{"formula": "CdGa6TiAs8", "sg": "F-43m", "xc": "ML-r2SCAN meta-GGA", "bulk modulus K [GPa]": 69}
{"formula": "GeO2", "sg": "P213", "case": "interstitial O", "xc": "ML-r2SCAN with HSE06 band edges", "remark": "further charges may be stable", "(+1/0) donor level above the valence band [eV]": 1.80}